Machine-learning estimates, not calculations

YAlO3(100) (Pnma)/CuBS2(101) (I-42d) interface by ML-r2SCAN+rVV10 => interfacial work of separation 1.24 J/m2
YSi2(10-10) (P6/mmm)/Ta(110) (Im-3m) interface by ML-r2SCAN+rVV10 => interfacial work of separation 3.82 J/m2
TiIr3(100) (Pm-3m)/Pd20Te7(01-12) (R-3) interface by ML-r2SCAN+rVV10 => interfacial work of separation 4.13 J/m2
Mo3Ge(111) (Pm-3n)/SrF2(111) (Fm-3m) interface by ML-r2SCAN+rVV10 (remark: this method failed a lab check: work of separation) => interfacial work of separation 1.42 J/m2
Pm-3m LaCd(111) on Im-3m V(110) by ML-r2SCAN+rVV10 => interfacial work of separation 2.64 J/m2
LaS(100) (Fm-3m)/NbIr(100) (P4/mmm) interface by ML-r2SCAN+rVV10 => interfacial work of separation 2.43 J/m2
Cmcm ScGe(010) on Pm-3n V3Sb(110) by ML-r2SCAN+rVV10 => interfacial work of separation 3.43 J/m2
HfO2(100) (P4_2/nmc)/RbSmO2(10-14) (R-3m) interface by ML-r2SCAN+rVV10 => interfacial work of separation 1.66 J/m2
Pt3Ge(112) (I4/mcm)/MgGeN2(010) (Pna2_1) interface by ML-r2SCAN+rVV10 (remark: this method failed a lab check: work of separation) => interfacial work of separation 2.29 J/m2
Pmmn Cu3Sn(100) on Pm-3m Ni3Si(110) by ML-r2SCAN+rVV10 => interfacial work of separation 3.62 J/m2
ZnWO4(010)–Mg(0001) interface by ML-r2SCAN+rVV10 (remark: this method failed a lab check: a work of adhesion's change between two substrates) => interfacial work of separation 1.09 J/m2
C(100) (Fd-3m)/MgV2O6(10-1) (C2/m) interface by ML-r2SCAN+rVV10 => interfacial work of separation 0.99 J/m2
CuSe2(101) (Pnnm)/NbC(100) (Fm-3m) interface by ML-r2SCAN+rVV10 => interfacial work of separation 1.08 J/m2
CuAl(001) (C2/m)/VTc(100) (Pm-3m) interface by ML-r2SCAN+rVV10 => interfacial work of separation 4 J/m2
ZrO2(001) (P4_2/nmc)/BaSrTi2O6(110) (I4mm) [perovskite (100)] interface by ML-r2SCAN+rVV10 => interfacial work of separation 1.46 J/m2
P6/mmm YSi2(10-11) on P21/c MoO2(10-1) by ML-r2SCAN+rVV10 => interfacial work of separation 1.53 J/m2